# Learned estimates of DFT results for materials that may not exist (not first-principles results)

We ran ML-r2SCAN shifted to the HSE06 gap on the cesium palladium indium fluoride CsPdInF<sub>6</sub> (space group #102) and found that its n (E ∥ c, λ = 589 nm) is 1.54.